Predictions of a model fitted to DFT for materials that may not exist (not calculations)

Within ML-r2SCAN, Ba2LaAl2In (Cmmm) is found to have a stiffness coefficient c12 of 14 GPa. Within ML-r2SCAN, hexagonal Mo2Au2C (No. 194) is found to have a stiffness coefficient c12 of 156 GPa.